# Learned estimates of DFT results for possibly hypothetical materials

When Co on Ta's site in AlTaO4 (P3121) is calculated with ML-HSE06 hybrid DFT (remark: further charges may be stable), the (+/0) charge transition level above the VBM is 0.85 eV.